Estimates, from a fitted model

# ML-estimated band gap [eV]; ML-estimated average volume per atom [Å³]; ML-estimated point of fusion [K]; ML-estimated rigidity [GPa]; ML-estimated bulk modulus [GPa]
Cu3Ag2As4O14 is 2.35 12.25 1024 28 57
RbScSe3 is 1.50 28.6 1197 16 28.9
TaSbCl2F6 (Cmce) is 4.11 19.76 477 8 13.5
CsLaSiSe4 (P212121) is 3.01 31.3 1277 12 20.4
Cd0.5Zn0.5S0.51Se0.49 is 2.46 23.7 1533 23 63
Rb1.6Cs0.4PdI6 is 1.07 40.2 616 4.9 13.1
Na2Hg2.88Cd0.12Si2Te8 is 1.31 31.7 763 9 22.6
Na2.55Rb0.45ZnB5O10 is 3.37 11.86 1088 24 42.0